# Surrogate-model predictions for possibly hypothetical materials

| formula | space group | functional | remark | predicted bandgap energy [eV] |
|---|---|---|---|---|
| Mg3Tl2CdSe7 | P31m | ML-HSE | - | 0.91 |
| Np2KO6 | P4_2/mnm | ML-HSE | - | 2.69 |
| W2PtNi4KO14 | Cmcm | ML-HSE | - | 0.04 |
| MgHfWO6 | P42nm | ML-HSE | - | 3.97 |
| SbTe3As3W2S4 | P1 | ML-HSE | - | 1.03 |
| Mg23ON15H | P1 | ML-DD-r2SCANH with spin-orbit coupling | - | 3.10 |
| PdLa4NaO8 | Cmmm | ML-HSE | - | 2.03 |
| AlOs2P | P2_1 | ML-HSE | - | 0.49 |
| Heusler InAu2U | - | ML-HSE | - | 0.00 |
| CaZn2Br6 | C2/m | ML-HSE | - | 4.68 |
| UCs2F6 | Immm | ML-HSE | - | 3.61 |
| BiV2O5F3 | Pnma | ML-GW (G0W0 from r2SCAN) | - | 4.45 |
| Tl3U3NpS8 | R-3m | ML-HSE | - | 0.66 |
| TaAcRb3As3O12 | Cmce | ML-HSE | - | 4.35 |
| Cd2Ge2Sb3P | C2 | ML-DD-RSH-CAM with spin-orbit coupling | - | 0.38 |
| Sc6Y6LiGe6C9 | C2/m | ML-HSE | - | 0.00 |
| Pb2HfAs2H2 | P-3m1 | ML-HSE | - | 0.12 |
| AlNdSr2Ge2O9 | C2/c | ML-HSE | 4f levels left out | 5.29 |
| Cs3RbMg3InF13 | Imma | ML-HSE | - | 7.57 |
| BiLiTl2Br6 | I-4m2 | ML-HSE | - | 3.31 |
| Sr2YCr6GaO21 | Cc | ML-HSE | - | 2.25 |
| CsRb3Te2 | P-4m2 | ML-HSE | - | 2.59 |
| MoTiBa2O6 | P2_1/c | ML-HSE | - | 0.80 |
| Fe4NaN4 | R-3m | ML-HSE | - | 0.04 |
| PdWFeS4 | P-3m1 | ML-HSE | - | 0.00 |
| Be2ZnTe3 | P-4m2 | an ML model of an optimally tuned hybrid with spin-orbit coupling | - | 2.71 |
| PbCaSr2O | P4mm | ML-HSE06 with spin-orbit coupling | - | 0.08 |
| K4Ba2GeP4 | Cc | ML-HSE | - | 1.39 |
| Pb13O10F6 | C2/c | ML-HSE | - | 3.17 |
| SrMg2Se3 | Immm | ML-HSE | - | 2.68 |
| Bi2Sr12KSb6P2 | Cc | ML-HSE | - | 0.57 |
| Mg2Cs3H7 | Pmmn | ML-HSE | - | 4.04 |